# Learned estimates of DFT results for materials that may not exist

At the ML-HSE06 level, orthorhombic BiC$_{2}$N$_{2}$F$_{5}$ (Cmcm) shows an estimated band gap of 5.38 eV.